Calculated results with some random noise added

Within approximate HSE06, N on O's site next to N on O's site in monoclinic HfO2 (P21/c) (remark: N_O–N_O(+6) may not be converged) is found to have a ε(+6/+4) − E_V of 0.11 eV.